Surrogate-model predictions

film of ScGe(111) on CaGeN₂(110) by ML-estimated r2SCAN+rVV10 (remark: this method failed a lab check: work of separation) => work of separation 1.49 J/m²
film of WN(101̄2) on Zr₂InN(0001) by ML-estimated r2SCAN+rVV10 => work of separation 4.47 J/m²
film of ZrRh₃(110) on Th₃N₄(0001) by ML-estimated r2SCAN+rVV10 (remark: this method failed a lab check: work of separation) => work of separation 2.37 J/m²
film of Au(110) on Pt₆Si₅(001) by ML-estimated r2SCAN+rVV10 => work of separation 2.48 J/m²
film of Co₂FeAl(110) on AgInS₂(110) by ML-estimated r2SCAN+rVV10 (remark: this method failed a lab check: work of separation) => work of separation 2.04 J/m²
I4/mmm WSi2(110) on Pbcm CaNb2O4(010) by ML-estimated r2SCAN+rVV10 (remark: this method failed a lab check: work of separation) => work of separation 1.36 J/m²
film of Fe(110) on NbSi₂(0001) by ML-estimated r2SCAN+rVV10 (remark: this method has passed no lab check, and failed one on pairs that react) => work of separation 4.5 J/m²
film of LaSe(100) on Ni₂In₃(011̄1) by ML-estimated r2SCAN+rVV10 => work of separation 1.31 J/m²
film of NbB₂(112̄0) on hexagonal GaN(101̄0) by ML-estimated r2SCAN+rVV10 (remark: this method failed a lab check: work of separation) => work of separation 2.72 J/m²
film of CuAu₃(100) on CdSnAs₂(100) by ML-estimated r2SCAN+rVV10 (remark: this method failed a lab check: work of separation) => work of separation 1.66 J/m²
film of MgSe(100) on hexagonal GaN(101̄0) by ML-estimated r2SCAN+rVV10 => work of separation 1.03 J/m²
film of YGe₃(010) on SrHfO₃(010) by ML-estimated r2SCAN+rVV10 (remark: this method failed a lab check: work of separation) => work of separation 2.42 J/m²
film of TaNi₃(001) on Mo₃Ga(110) by ML-estimated r2SCAN+rVV10 => work of separation 4.48 J/m²
Cmcm ScGe2(001) on P42/mnm TiO2(100) by ML-estimated r2SCAN+rVV10 (remark: this method failed a lab check: work of separation) => work of separation 0.98 J/m²
Cmcm BaPd(010) on P21/m ZrTe3(001) by ML-estimated r2SCAN+rVV10 => work of separation 1.09 J/m²
film of TaN(112̄0) [P6̄m2] on Bi(011̄2) by ML-estimated r2SCAN+rVV10 => work of separation 2.02 J/m²